Neural-network predictions (not simulated directly):

ML-r2SCAN+U run on Sr4Ca3V6Zn3O26 [P21] finished: hole effective mass m_p* = 12.6 m0
ML-r2SCAN+rVV10 run on monoclinic C₁₄H₂₆N₄ [P2₁, No. 4] finished: hole effective mass m_p* = 7.1 m0
ML-r²SCAN run on monoclinic LuAgS₂ [C2, No. 5] finished: hole effective mass m_p* = 0.62 m0
ML-r²SCAN run on Mg6Sn2Ge [Immm] finished: hole effective mass m_p* = 0.294 m0
ML-r²SCAN run on Ca3Ga3NbGe2O14 [P321] finished: hole effective mass m_p* = 6.0 m0
ML-r2SCAN+rVV10 run on cubic Cs₆MgBr₈ [Fm3̄m, No. 225] finished: hole effective mass m_p* = 7.1 m0
ML-r2SCAN+rVV10 run on trigonal Zr₂TiS₆ [P3̄m1, No. 164] finished: hole effective mass m_p* = 0.56 m0
ML-r2SCAN+U run on monoclinic Ge₂VSe₃ [C2/m, No. 12] finished: hole effective mass m_p* = 1.11 m0
ML-r2SCAN+rVV10 run on monoclinic Cs₂SiS₃ [C2/m, No. 12] finished: hole effective mass m_p* = 4.1 m0
ML-r²SCAN run on Mg4O(AsO4)2 [P21/c] finished: hole effective mass m_p* = 10.2 m0
ML-r2SCAN+U run on trigonal Mn₁₀Co₂HgO₂₄ [P3m1, No. 156] finished: hole effective mass m_p* = 9.7 m0
ML-r²SCAN run on Y2NiGe4O12 [Cm] finished: hole effective mass m_p* = 9.8 m0
ML-r²SCAN run on orthorhombic Ba₃Mg(SnN₂)N₂ [Pnma, No. 62] finished: hole effective mass m_p* = 2.06 m0
ML-r²SCAN run on orthorhombic K₂PtS₂ [Immm, No. 71] finished: hole effective mass m_p* = 1.57 m0
ML-r2SCAN+rVV10 run on tetragonal ordered Ca₃SnTe₃.₅S₀.₅ [P4/mmm, No. 123] finished: hole effective mass m_p* = 0.120 m0
ML-r2SCAN+U run on monoclinic CoOF [C2, No. 5] finished: hole effective mass m_p* = 5.2 m0